Rough figures, taken from calculations and perturbed at random

Compound & Space group & System & Method & Result \\
\hline
wurtzite GaN & - & C_Ga-H_i pair & approximate HSE06 & association energy for C_Ga(+1) + H_i(-1) → C_Ga–H_i(0) 2.93 eV \\
diamond cubic Si & Fd-3m & vacant Si site as a nearest neighbour of the H interstitial & approximate HSE06 & 0/-1 charge-state transition energy above the VBM 0.64 eV \\
monoclinic HfO2 & - & La on Hf's site next to interstitial Li & approximate HSE06 & pair binding energy (La_Hf(-1) + Li_i(+1) → La_Hf–Li_i(0)) 0.65 eV \\
β-Ga2O3 & C2/m & substitutional Hf on the Ga site directly beside O at an interstitial site & approximate HSE06 & binding energy (positive if they attract) (Hf_Ga(+1) + O_i(+1) → Hf_Ga–O_i(+2)) -0.45 eV \\
α-Al2O3 & - & complex of calcium at an aluminum site and fluorine on the oxygen site & approximate HSE06 & ε(+2/+1) referenced to the valence band edge 0.36 eV \\
w-AlN & - & complex of substitutional Ti on the Al site and H at an interstitial site at nearest-neighbour separation & approximate HSE06 & energy lowering upon pairing, Ti_Al(+1) + H_i(+1) → Ti_Al–H_i(+2) -0.43 eV \\
monoclinic ZrO2 & P21/c & single Sc atom replacing Zr paired with a single C atom replacing O at nearest-neighbour distance & approximate HSE06 & complex binding energy for total charge +1 1.2 eV \\
4H-SiC & - & N_C-Si_C complex & approximate HSE06 & thermodynamic +1/-1 level above the valence band 2.8 eV \\